Output of a DFT surrogate for known or invented materials.

We ran ML-r²SCAN+rVV10 on cubic CoSi(111) on an α-Ti₃AlC₂(0001) substrate (remark: this method failed a lab check) and found that its work of separation is 4.91 J/m².